Properties predicted by machine learning for known or invented materials.

When a film of hexagonal MgB2(10-11) on cubic TaN(100) is calculated with ML-r2SCAN+rVV10, the contact potential V_c is 0.57 eV. When the Na2NiHfO4(10-1) surface (space group No. 10) is calculated with ML-r2SCAN+U, the E_SS − E_V (filled surface states) is 0.161 eV. We ran ML-r2SCAN shifted to the HSE06 gap on MnPd3O8 (space group No. 166) and found that its refractive index along the c axis at 589 nm is 2.69. When In2NiRuO6 (space group No. 14) is calculated with ML-r2SCAN+U, the E(next same-spin CB) − E(lowest CB) is 0.03 eV.